Rough figures, taken from calculations and perturbed at random.

The approximate DFT-r2SCAN result for the (+1/+2) double donor level above the valence band of Ba on Hf's site next to interstitial Cu in monoclinic HfO2 (P21/c) is about 0.36 eV.
Estimated pairing energy (isolated defects minus complex) for neutral defects for Nb on the Hf site complexed with S on the O site in m-hafnium(IV) oxide (remark: a level of Nb_Hf–S_O may be missing) (approximate DFT-HSE06): about 0.25 eV.
The conduction band step from Si0.3125Ge0.59375Sn0.09375 to Ge obtained with approximate HSE06+SOC for a Si0.3125Ge0.59375Sn0.09375/Ge heterostructure on Ge(001) is -0.02 eV.
The approximate DFT-HSE06 functional places the metastable (-3/-2) triple acceptor level below the conduction band for Hf on the Ge site complexed with a Ge monovacancy in hexagonal germanium(IV) oxide (remark: Hf_Ge–v_Ge(-2) can rearrange into a lower defect) at about 0.48 eV.
In approximate DFT-HSE06, the ΔE_seg (GaAs bulk → interface) associated with B_Al or B_Ga at the Al0.25Ga0.75As/GaAs(001) interface (1.56×10¹⁴ atoms/cm²) is about -0.1 eV.
The approximate r²SCAN (VASP, unrelaxed) data give the ΔSBH for electrons for substitutional S on Si site 7 (5 Ti and 2 Si neighbours) in plane 1 of the a-Ti0.50Si0.50/Si contact (wide sample 3) as about -0.09 eV.
For an AlP0.5As0.5/Ga0.6875Al0.3125P heterostructure on GaP(001), we find the approximate HSE06+SOC conduction band step from AlAs0.5P0.5 to Al0.3125Ga0.6875P to be 0.12 eV.
As for In0.5Al0.5As on In0.5Ga0.5As(001) with F incorporated interstitially at the interface (1.44×10¹⁴ atoms/cm²), the energy change on moving from the main interface site to an interstitial site in the interface with approximate DFT-r2SCAN comes out at 0.05 eV.
With approximate DFT-HSE06, the (0/+1) donor level above the valence band for Si on Ga's site next to a vacancy of Ga in zinc-blende GaP (F-43m) (remark: Si_Ga–v_Ga can rearrange into a lower defect) is about -0.03 eV.
In approximate DFT-HSE06, the metastable (+1/+2) double donor level below the conduction band associated with W on the Hf site complexed with an O interstitial in monoclinic ordered Hf0.5Zr0.5O2 (Pc, no. 7, compositionally ordered alloy) is about 3.40 eV.
The approximate DFT-r2SCAN prediction for the pairing energy (isolated defects minus complex) for B_{C}′ + Cl_{C}′ -> (B_{C}–Cl_{C})′′ of B on C's site next to Cl on C's site in 4H-SiC (P63mc) is about 0.14 eV.
Applied to Fe in place of Al or Ga at the interface of Al0.25Ga0.75N on GaN(0001) (2.85×10¹⁴ per cm²), approximate DFT-r2SCAN gives the change in the band offsets of Al0.25Ga0.75N relative to GaN as about 0.01 eV.
Method: approximate r²SCAN+rVV10 with HSE06 band edges; property: conduction band step from WTeSe to SnSe2; structure: a SnSe2/WTeSe van der Waals heterostructure; value: about -0.92 eV.
When the Σ = 11 (113) boundary in rhodium with phosphorus segregated to the large-volume substitutional site is treated with approximate LDA (VASP, on a learned potential's structure, grain ang: 15, mesh ang: 48, relaxed ang: 9), the average segregation energy per defect is -1.0 eV.
For As on Si's site next to interstitial F in zinc-blende SiGe (F-43m, an ordered alloy) (remark: F_i can rearrange into a lower defect), the pairing energy (isolated defects minus complex) for Fermi level in the middle of the gap expected from approximate DFT-HSE06 is 0.06 eV.
The approximate DFT-HSE06 functional places the pairing energy (isolated defects minus complex) for neutral defects for F on S's site next to Nb on Mo's site in 2H-MoS2 (P63/mmc) at 1.38 eV.
Density functional theory with approximate HSE06+SOC puts the ΔSBH for electrons for substitutional Se on Si site 2 (3 Ge and 1 Si neighbors) in layer 4 of the a-Ti0.33(Si,Ge)0.67/Si0.5Ge0.5 interface (sample 4) at about -0.7 eV.
Note that the approximate PBE0 (0/+1) donor level above the valence band for Li on the Ga site complexed with Ti on the Ga site in beta-gallium sesquioxide (C2/m, no. 12) is about 1.5 eV.
